Surrogate-model predictions

surrogate HSE06 predicts that Ca on Al's site next to interstitial F in alpha-Al2O3 has a binding energy for Ca_Al(-1) + F_i(-1) → Ca_Al–F_i(-2) of 0.23 eV.